Estimates from a network trained on simulations for known or invented materials (not simulated directly)

Sc2CoZn3 in Fdd2 / ML-r2SCAN / states at Fermi level: 0.513 per eV per atom